Estimated by a model fitted to DFT

The (Li$_\text{i}$–In$_\text{Hf}$) defect complex in ferroelectric orthorhombic HfO$_2$ was studied in ML-predicted DFT-HSE06, where its pairing energy (In$_\text{Hf}^{0}$ + Li$_\text{i}^{+}$ ⇌ (In$_\text{Hf}$–Li$_\text{i}$)$^{+}$, > 0 is attractive) equals 0.23 eV.